Machine-learning estimates, not calculations

Compound; Symmetry; Case; Functional; Remark; Result
4H-SiC; P63mc; Ga on Si's site next to H on C's site; ML-HSE06; shallow levels aren't counted; +1/0 thermodynamic level (from VBM) 0.07 eV
o-HfO2; Pca21; K on Hf's site next to interstitial Na; ML-estimated HSE06; shallow levels aren't counted; E(+2/+1) − E_VBM 0.84 eV
alpha-Al2O3; R-3c; one Sn atom in place of a host Al atom with the Mg_Al substitutional defect as its nearest neighbour; estimated HSE06; shallow levels aren't counted; ε(0/-2) above the valence band maximum 6.26 eV
monoclinic ZrO2; -; Se substituting for O paired with Te replacing an O atom; surrogate HSE06; shallow levels aren't counted; transition level above valence band (0/-1) 5.06 eV
wurtzite AlN; -; one Sn atom in place of a host Al atom with the As_N substitutional defect as its nearest neighbour; ML-estimated HSE06; shallow levels aren't counted; transition level for +4/+3 relative to the VBM 0.04 eV
β-Ga2O3; -; interstitial N next to a single Zn atom replacing Ga; ML-estimated HSE06; shallow levels aren't counted; +1/0 charge-state transition energy above the VBM 1.9 eV
diamond cubic Si; Fd-3m; complex of a Ta atom occupying a Si site and Ti in place of one Si atom; surrogate HSE06; shallow levels aren't counted; ε(+1/0) above the valence band maximum 1.07 eV
alpha-quartz SiO2; P3221; S at an O site paired with a Sr_Si substitution; ML-HSE06; shallow levels aren't counted; 0/-1 level relative to the VBM 3.73 eV